These calculated values have been blurred a little, so none is exact.

Within the approximate r2SCAN meta-GGA approximation, the metastable E(1−/0) - E_VBM for the complex formed by the F interstitial and the F interstitial (F_i–F_i) in IGZO (P2/m, an ordered alloy) takes the value about 1.24 eV.
With approximate HSE06 hybrid DFT, the metastable E(2+/3+) - E_VBM for the complex formed by a vacant Sc site and a substitutional N impurity at the O site (Va_Sc–N_O) in cubic scandium oxide (Ia-3) is about 0.66 eV.
As for N on O's site next to interstitial H in cubic Y2O3 (Ia-3), the metastable E(2+/3+) - E_VBM with approximate r2SCAN meta-GGA comes out at 0.36 eV.
Applied to the complex formed by the H interstitial and a substitutional B impurity at the C site (H_i–B_C) in 4H-silicon carbide, approximate r2SCAN meta-GGA gives the metastable E(2−/1−) - E_VBM as about 2.26 eV.
The approximate HSE06 hybrid DFT prediction for the metastable E(1−/0) - E_VBM of C on N's site next to Mg on Ga's site in wurtzite GaN (P63mc) is 0.5 eV.
For the metastable E(0/1+) - E_VBM for Mg on C's site next to Mg on C's site in C (Fd-3m), the approximate r2SCAN meta-GGA value is about 0.6 eV.
Approximate r2SCAN meta-GGA | C on O's site next to S on O's site in monoclinic HfO2 (P21/c) (remark: a level of C_O–S_O may be missing) | metastable E(1−/0) - E_VBM | 3.24 eV
For reference, the approximate HSE06 hybrid DFT metastable E(0/1+) - E_VBM for Ti on In's site next to interstitial O in bixbyite In2O3 (Ia-3) is about 2.64 eV.
The predicted metastable E(3−/2−) - E_VBM for the complex formed by a substitutional Mg impurity at the Ti site and a substitutional Al impurity at the Ti site (Mg_Ti–Al_Ti) in rutile titanium dioxide (P4_2/mnm) (remark: sensitive to the host's soft mode), using approximate r2SCAN meta-GGA, is -0.53 eV.
The metastable E(0/1+) - E_VBM for the complex formed by a substitutional S impurity at the N site and a substitutional O impurity at the N site (S_N–O_N) in cubic boron nitride, according to approximate r2SCAN meta-GGA, is about 4.26 eV.
The approximate HSE06 hybrid DFT functional places the metastable E(0/1+) - E_VBM for the complex formed by a substitutional Sr impurity at the Hf site and a substitutional Al impurity at the Hf site (Sr_Hf–Al_Hf) in hafnium oxide (Pca2_1) (remark: the host may rearrange around Al_Hf–Sr_Hf(0)) at about 0.22 eV.
What does approximate r2SCAN meta-GGA give for the metastable E(6+/7+) - E_VBM of the complex formed by a substitutional S impurity at the O site and a substitutional C impurity at the O site (S_O–C_O) in m-hafnium oxide (remark: C_O–S_O(+6) may not be converged; a level of C_O–S_O may be missing)? -0.3 eV.
The short answer is that the approximate r2SCAN meta-GGA metastable E(0/1+) - E_VBM for the complex formed by a substitutional Mg impurity at the Hf site and a substitutional F impurity at the O site (Mg_Hf–F_O) in ordered Hf0.5Zr0.5O2 (Pc, an ordered alloy) (remark: the host may rearrange around F_O–Mg_Hf(+1)) is about 0.80 eV.
Here the metastable E(0/1+) - E_VBM for the complex formed by a substitutional P impurity at the Si site and a substitutional Hf impurity at the Si site (P_Si–Hf_Si) in β-silicon nitride (P6_3/m) is given by approximate HSE06 hybrid DFT as about 4.07 eV.
